Rough figures, taken from calculations and perturbed at random

We ran approximate hybrid DFT (HSE06) on interstitial vanadium diffusion in germanium (Ge) (singly positive, unpaired electrons: 4) and found that its barrier to long-range migration in three dimensions is 1.1 eV. We ran approximate hybrid DFT (HSE06) on interstitial indium diffusion in cadmium telluride (CdTe) (triply positive) (remark: In r2SCAN a form with the displaced host atom further from the guest, or the host further rearranged, lies up to 0.6 eV below the lowest compact form) and found that its barrier to long-range migration in three dimensions is 0.99 eV. We ran approximate DFT (r2SCAN) on interstitial molybdenum diffusion in gallium(III) oxide (Ga₂O₃) [C2/m, #12] (β-phase, doubly positive, unpaired electrons: 2) (remark: In r2SCAN a form with the displaced host atom further from the guest, or the host further rearranged, lies up to 0.3 eV below the lowest compact form) and found that its migration barrier E_m in the [0 1 0] direction is 0.71 eV. When interstitial argon diffusion in yttrium oxyfluoride (YOF) [R3̄m, #166] (rhombohedral, net charge 0) is calculated with approximate DFT (r2SCAN), the migration barrier in the (0 0 1) plane is 0.58 eV. We ran approximate DFT (r2SCAN) on V_Hf-mediated W_Hf diffusion in hafnia (HfO₂) [Pca2₁, #29] (polar orthorhombic, doubly negative) and found that its migration barrier E_m in the [1 0 0] direction is 3.36 eV. We ran approximate hybrid DFT (HSE06) on interstitial nitrogen diffusion in indium(III) oxide (In₂O₃) [Ia3̄, #206] (bixbyite, triply positive) and found that its barrier to long-range migration in three dimensions is 1.55 eV. When interstitial iron diffusion in indium(III) phosphide (InP) (doubly positive, unpaired electrons: 4) is calculated with approximate DFT (r2SCAN), the barrier to long-range migration in three dimensions is 0.88 eV. When Cl migration by the vacancy mechanism in Al2O3 [R-3c] (corundum, on O's site, paired with a vacancy of O, charge +3) is calculated with approximate hybrid DFT (HSE06), the barrier to long-range migration in three dimensions is 1.95 eV. When V_Ti-mediated Ta_Ti diffusion in titanium monocarbide (TiC) [Fm3̄m, #225] (rock-salt) is calculated with approximate DFT (r2SCAN) (remark: The search reached its limit of time before it had tried every likely hop, so a lower path is likelier than usual; The C atoms round a vacancy of Ti can bond to each other in many ways, of which a search meets only some), the barrier to long-range migration in three dimensions is 6.79 eV. When V_Ga-mediated Mg_Ga diffusion in gallium(III) nitride (GaN) (net charge -4) is calculated with approximate hybrid DFT (HSE06) (remark: The guest and the vacancy have formal charges of one sign, so they may repel, and be kept together only by the definition), the migration barrier in the (0 0 1) plane is 2.28 eV. We ran approximate hybrid DFT (HSE06) on H migration by the interstitial mechanism in SnO [P4/nmm] (tetragonal, charge +1) and found that its migration barrier in the (0 0 1) plane is 0.36 eV. When interstitial bromine diffusion in STO (SrTiO₃) [I4/mcm, #140] (tetragonal, singly positive) is calculated with approximate DFT (r2SCAN) (remark: The lowest form's or the saddle's largest moves, in the smaller cell and then in HSE06, add up to over 0.8 Å, so HSE06's value is less sure), the barrier to long-range migration in three dimensions is 1.27 eV.